Estimated by a model fitted to DFT

Within ML-predicted r2SCAN+rVV10, a film of C2/c NdB3O6 (10-1) on Fm-3m CaS (100) is found to have a work of separation of 0.6 J/m². a film of Pnma MgB4 (100) on Immm Li2PdO2 (001) was studied in ML-predicted r2SCAN+rVV10, where its work of separation equals 1.3 J/m². a film of I4/mcm Cr5B3 (101) on Pm-3m LaPb3 (100) was studied in ML-predicted r2SCAN+rVV10, where its work of separation equals 2.7 J/m². R-3m NaHoS2(10-14) on P41212 TeO2(110) was studied in ML-predicted r2SCAN+rVV10, where its work of separation equals 0.7 J/m². a film of P63/mmc MoSe2 (0001) on P4/nmm LaSF (101) was studied in ML-predicted r2SCAN+rVV10, where its work of separation equals 0.3 J/m². SrVO3 (110) with a Ba (110) overlayer was studied in ML-predicted r2SCAN+rVV10 (remark: this method has passed no lab check, and failed one on pairs that react), where its work of separation equals 1.5 J/m². a film of R-3c Ni3C (10-14) on P42/mnm Ti2N (111) was studied in ML-predicted r2SCAN+rVV10, where its work of separation equals 4.5 J/m². a film of P2/c YTaO4 (001) on C2/m As2Te3 (001) was studied in ML-predicted r2SCAN+rVV10, where its work of separation equals 0.4 J/m². a film of P213 RhSi (110) on P42/nmc ZrO2 (101) was studied in ML-predicted r2SCAN+rVV10 (remark: this method failed a lab check: work of separation), where its work of separation equals 1.2 J/m². a film of Fm-3m Pb (110) on P63/m Nb3S4 (10-10) was studied in ML-predicted r2SCAN+rVV10, where its work of separation equals 1.4 J/m². Within ML-predicted r2SCAN+rVV10, a film of Pm-3m TiTc (110) on Fd-3m La2Zr2O7 (110) (remark: this method failed a lab check: work of separation) is found to have a work of separation of 1.3 J/m². Within ML-predicted r2SCAN+rVV10, Pa-3 PdAs2(100) on P63/mmc Lu(10-11) is found to have a work of separation of 3.4 J/m². Within ML-predicted r2SCAN+rVV10, a film of I4/mmm TiGa3 (112) on I41md TaAs (103) is found to have a work of separation of 2 J/m². Within ML-predicted r2SCAN+rVV10, Sr-terminated SrSnO3 (010) with a Ce (111) overlayer (remark: this method failed a lab check: a work of adhesion's change between two substrates) is found to have a work of separation of 1.5 J/m². a film of P4/mbm Ta3B2 (111) on R-3m B6O (10-11) was studied in ML-predicted r2SCAN+rVV10 (remark: this method failed a lab check: work of separation), where its work of separation equals 4 J/m². I41/amd WB(112) on P-62m Pt2Ge(10-10) was studied in ML-predicted r2SCAN+rVV10, where its work of separation equals 3.6 J/m². Within ML-predicted r2SCAN+rVV10, a film of Pm-3m MgAu (100) on Fm-3m NaCl (100) (remark: this method failed a lab check: work of separation) is found to have a work of separation of 0.3 J/m². P63/mcm Zr5Al3C(10-10) on F-43m TiPtGe(100) was studied in ML-predicted r2SCAN+rVV10 (remark: this method failed a lab check: work of separation), where its work of separation equals 3 J/m². a film of P63/mmc Ru (0001) on I4/mcm Mo5Ge3 (110) was studied in ML-predicted r2SCAN+rVV10, where its work of separation equals 4.6 J/m². Within ML-predicted r2SCAN+rVV10, a film of Fm-3m YP (100) on Pnma GeS (100) (remark: this method failed a lab check: work of separation) is found to have a work of separation of 0.6 J/m². CaTiO3 (100) with an Y (0001) overlayer was studied in ML-predicted r2SCAN+rVV10 (remark: this method failed a lab check: a work of adhesion's change between two substrates), where its work of separation equals 2.2 J/m². a film of I4/mcm Ta2Si (112) on P63/mmc AuSn (0001) was studied in ML-predicted r2SCAN+rVV10, where its work of separation equals 3.2 J/m². Within ML-predicted r2SCAN+rVV10, CaTiO3 (001) with an Ir (111) overlayer (remark: this method failed a lab check: a work of adhesion's change between two substrates) is found to have a work of separation of 1.2 J/m². a film of P-6m2 WC (11-20) on P-3m1 SrMg2Bi2 (0001) was studied in ML-predicted r2SCAN+rVV10 (remark: this method failed a lab check: work of separation), where its work of separation equals 2 J/m².